Surrogate-model predictions

FeSi(110) on an InSb(110) substrate; surrogate r2SCAN+rVV10; work of separation: 2 J/m²
V₂B₃(010) on a ThGe(100) substrate; surrogate r2SCAN+rVV10; work of separation: 4.01 J/m²
Cu₃Al(100) on a PtIn₂(111) substrate; surrogate r2SCAN+rVV10; work of separation: 1.95 J/m²
ZrSi₂(010) on a Cu₂ZnSnS₄(001) substrate; surrogate r2SCAN+rVV10 (remark: this method failed a lab check: work of separation); work of separation: 2.53 J/m²
Fm-3m HoS(100) on Fm-3m Au(100); surrogate r2SCAN+rVV10; work of separation: 2.01 J/m²
TiAl₃(101) on a Mo₅Si₃(101) substrate; surrogate r2SCAN+rVV10; work of separation: 3.52 J/m²
Ag(110) on a Cu₆Sn₅(001) substrate; surrogate r2SCAN+rVV10; work of separation: 1.91 J/m²
CuPd(110)/ZnF₂(100); surrogate r2SCAN+rVV10 (remark: this method has passed no lab check, and failed one on pairs that react); work of separation: 0.53 J/m²
R-3m PdCoO2(0001) on I-42d AgInSe2(101); surrogate r2SCAN+rVV10 (remark: this method failed a lab check: work of separation); work of separation: 2.51 J/m²
Pd(110) on a Rb₂Te(110) substrate; surrogate r2SCAN+rVV10 (remark: this method failed a lab check: work of separation); work of separation: 1.25 J/m²
Au(100) on a TeO₂(100) substrate; surrogate r2SCAN+rVV10 (remark: this method failed a lab check: work of separation); work of separation: 0.52 J/m²
LaZn₅(10-10) on a Nb₄O₅(101) substrate; surrogate r2SCAN+rVV10; work of separation: 2.32 J/m²
TiGe₂(111) on a Li₂PdO₂(011) substrate; surrogate r2SCAN+rVV10 (remark: this method failed a lab check: work of separation); work of separation: 0.65 J/m²
Fm-3m Au(110) on Pm-3m BaZrO3(110); surrogate r2SCAN+rVV10 (remark: this method failed a lab check: work of separation); work of separation: 1.07 J/m²
P-6m2 LiPd(10-11) on Imm2 SrSi6N8(100); surrogate r2SCAN+rVV10 (remark: this method failed a lab check: work of separation); work of separation: 2.39 J/m²
SrMg(110) on a NdGa₂(10-11) substrate; surrogate r2SCAN+rVV10; work of separation: 1.62 J/m²
Hf₃Ge₂(111) on a Ta₂Si(101) substrate; surrogate r2SCAN+rVV10; work of separation: 3.56 J/m²
Li₂Se(110) on a BaSnO₃(100) substrate; surrogate r2SCAN+rVV10; work of separation: 1.32 J/m²
Pmn21 AgCd2GaS4(100) on Fm-3m MgO(100); surrogate r2SCAN+rVV10; work of separation: 0.44 J/m²
Tm(10-11) on a RbBr(110) substrate; surrogate r2SCAN+rVV10 (remark: this method failed a lab check: work of separation); work of separation: 0.62 J/m²
BaSnO₃(100) on a LaAsTe(001) substrate; surrogate r2SCAN+rVV10; work of separation: 1.82 J/m²
NiAl(110)/Ti-ended Ti₃AlC₂(0001); surrogate r2SCAN+rVV10 (remark: this method has passed no lab check, and failed one on pairs that react); work of separation: 4.08 J/m²
MgGeAs₂(110) on a Mg₂Sn(111) substrate; surrogate r2SCAN+rVV10; work of separation: 0.81 J/m²
TaSi₂(10-10) on a PrH₂(110) substrate; surrogate r2SCAN+rVV10; work of separation: 2.3 J/m²
YCu₅(0001) on an Er₂O₂Se(0001) substrate; surrogate r2SCAN+rVV10 (remark: this method failed a lab check: work of separation); work of separation: 1.55 J/m²
Pnma IrGe(001) on I4/mmm Gd2BiO2(101); surrogate r2SCAN+rVV10; work of separation: 1.65 J/m²
IrO₂(110) on a DyH₂(111) substrate; surrogate r2SCAN+rVV10; work of separation: 4.08 J/m²
Ru₅Si₃(110) on a CoF₂(100) substrate; surrogate r2SCAN+rVV10 (remark: this method failed a lab check: work of separation); work of separation: 1.07 J/m²
Im-3m W(100) on P63/mmc MoTe2(0001); surrogate r2SCAN+rVV10 (remark: this method failed a lab check: work of separation); work of separation: 1.79 J/m²
Pnma GdGaO3(110) on R-3c RhF3(01-12); surrogate r2SCAN+rVV10; work of separation: 2.25 J/m²
HfC(100) on an AuSn(10-11) substrate; surrogate r2SCAN+rVV10; work of separation: 1.64 J/m²
K(100) on a Hf₂Te(001) substrate; surrogate r2SCAN+rVV10; work of separation: 0.47 J/m²